Properties predicted by machine learning for real and hypothetical materials

With ML-r2SCAN+rVV10 with HSE06 band edges, we obtain for S-site N (NS) in ordered SiSe0.5S1.5 (space group Cm) (optimal growth conditions for forming the defect) (remark: further charges may be stable) a defect formation energy at mid-gap of 2.3 eV.
Calculations on O vacancy in Sr5Sb2O2 (space group P1) with an ML model of the study of a defect (r2SCAN+rVV10, against HSE06's band edges) (remark: further charges may be stable) yield an E_f(defect) at E_F = (E_V + E_C)/2 for the most favorable chemical potentials of 0.4 eV.
With ML-r2SCAN with HSE06 band edges, we obtain for Ge-site Ir (IrGe) in ordered Si0.5Ge0.5 (space group P6_3mc) (optimal growth conditions for forming the defect) (remark: further charges may be stable) a defect formation energy at mid-gap of 2.8 eV.
Calculations on interstitial Ru in BaZrTe3 (space group Pnma) with an ML model of the study of a defect (r2SCAN, against HSE06's band edges) (remark: further charges may be stable) yield an E_f(defect) at E_F = (E_V + E_C)/2 for the most favorable chemical potentials of 1.7 eV.
With ML-r2SCAN+rVV10 with HSE06 band edges, we obtain for Mo-site Re (ReMo) in ZnMoTeO6 (space group P2_12_12) (optimal growth conditions for forming the defect) (remark: further charges may be stable) a defect formation energy at mid-gap of 0.6 eV.
With ML-r2SCAN+rVV10 with HSE06 band edges, we obtain for the S self-interstitial (S_i) in La3Ti2GeSb3S18 (space group P-4) (optimal growth conditions for forming the defect) (remark: further charges may be stable) a defect formation energy at mid-gap of 0.8 eV.
Calculations on As-site C (CAs) in As2Te2Se (space group R-3m) with an ML model of the study of a defect (r2SCAN+rVV10, against HSE06's band edges) (remark: further charges may be stable) yield an E_f(defect) at E_F = (E_V + E_C)/2 for the most favorable chemical potentials of 2.8 eV.
Calculations on Lu on Mg's site in MgO (space group P3221) with an ML model of the study of a defect (r2SCAN+rVV10, against HSE06's band edges, with one trapped carrier's self-interaction removed) (remark: further charges may be stable) yield an E_f(defect) at E_F = (E_V + E_C)/2 for the most favorable chemical potentials of -0.5 eV.